Values estimated by a neural network for possibly hypothetical materials (not first-principles results).

Crystal, Symmetry, Theory, Optical absorption edge at 10 μm⁻¹ (direct transitions only) [eV]
Y2Ga6Te3Se10, I41md, ML-r2SCAN+rVV10 shifted to the HSE06 gap, 2.77
Ga2S4V, "I-4, tetragonal", ML-r2SCAN shifted to the HSE06 gap, 3.59
BGdO2Rb2S2, "P4mm, tetragonal", ML-r2SCAN shifted to the HSE06 gap, 4.75
K2S6Y2Zr, "C2/m, monoclinic", ML-r2SCAN+rVV10 shifted to the HSE06 gap, 3.57
C8Cl3K15N2O4, "P2_1, monoclinic", ML-r2SCAN+rVV10 shifted to the HSE06 gap, 3.50
Ca2ZnSb2, Cmc21, ML-r2SCAN+rVV10 shifted to the HSE06 gap, 2.25
InS4Sb, "P2_1/m, monoclinic", ML-r2SCAN shifted to the HSE06 gap, 2.35
K14Sn3I6Br6Cl8, C2, ML-r2SCAN+rVV10 shifted to the HSE06 gap, 3.82
As2Cs2MnO6, "P2_1, monoclinic", ML-r2SCAN+U shifted to the HSE06 gap, 5.68
Cs3Ca2US6, C2/m, ML-r2SCAN+rVV10 shifted to the HSE06 gap, 3.92
As4Hg2Mg3Sb6Zn3, "P-1, triclinic", ML-r2SCAN shifted to the HSE06 gap, 1.48
NASICON-type As3KO12Zr2, -, ML-r2SCAN shifted to the HSE06 gap, 6.78
Br6H3K2, "C2/c, monoclinic", ML-r2SCAN shifted to the HSE06 gap, 3.41
Cl6GaIr, "C2, monoclinic", ML-r2SCAN+rVV10 shifted to the HSE06 gap, 4.26
Ca3MnSe6Ti2, "Cm, monoclinic", ML-r2SCAN shifted to the HSE06 gap, 1.81
Cs2NaPuRbS6Zr, "I4mm, tetragonal", ML-r2SCAN+rVV10 shifted to the HSE06 gap, 2.26
ClH2Y, "R-3m, rhombohedral", ML-r2SCAN+rVV10 shifted to the HSE06 gap, 3.03
Ag2BaS3SeSn, "P1, triclinic", ML-r2SCAN+rVV10 shifted to the HSE06 gap, 3.04
Li6O2(O2), P3m1, ML-r2SCAN shifted to the HSE06 gap, 5.34
Ag4La3S8Y, "Ibca, orthorhombic", ML-r2SCAN shifted to the HSE06 gap, 3.31
CsGd2Li3Te5, "Cmcm, orthorhombic", ML-r2SCAN+rVV10 shifted to the HSE06 gap, 2.74
CdNa2P6, "I4/mmm, tetragonal", ML-r2SCAN+U shifted to the HSE06 gap, 2.67
Cu2SSe3SiZn, "Cm, monoclinic", ML-r2SCAN+rVV10 shifted to the HSE06 gap, 2.94
AgFeH3, Cmcm, ML-r2SCAN+U shifted to the HSE06 gap, 2.58
F5Re, "C2/c, monoclinic", ML-r2SCAN+rVV10 shifted to the HSE06 gap, 3.71
Br3Cl3MgNiSr, "C2/c, monoclinic", ML-r2SCAN+U+rVV10 shifted to the HSE06 gap, 4.55
CrGeMgO6, "P4_2nm, tetragonal", ML-r2SCAN+U shifted to the HSE06 gap, 2.02
BaBrO2Re, "P2_1/m, monoclinic", ML-r2SCAN shifted to the HSE06 gap, 3.90
C14H14FeN10, "P-1, triclinic", ML-r2SCAN+rVV10 shifted to the HSE06 gap, 3.94
LiO2Sc, "P-4m2, tetragonal", ML-r2SCAN+rVV10 shifted to the HSE06 gap, 6.56
FLiO12P3Sr3Y, "P-3, trigonal", ML-r2SCAN shifted to the HSE06 gap, 8.44
O6SbScV, "C2/c, monoclinic", ML-r2SCAN+U shifted to the HSE06 gap, 3.49